YAuAl in Pnma, (001) surface by ML-r2SCAN => work function φ 3.4 eV
LaHf2CP2(01-12) surface in P-3m1, trigonal by ML-r2SCAN => work function φ 3.4 eV
CsNi4Ge3(001) surface in P4/mmm, tetragonal by ML-r²SCAN+rVV10 => work function φ 1.3 eV
Cu3Au5(111) surface in P4/mmm, tetragonal by ML-r2SCAN => work function φ 4.9 eV